Machine-learning estimates, not calculations

crystal; functional; remark; separation work [J/m2]
Y(0001) on NiSi2(110) (fluorite structure); surrogate r²SCAN+rVV10; this method has passed no lab check, and failed one on pairs that react; 3.2